Estimates, from a fitted model

At 300 K, C0.89P0.11 has an ML-estimated modulus of elasticity of 240 GPa. At 300 K, C3HfTiW has an ML-estimated modulus of elasticity of 452 GPa.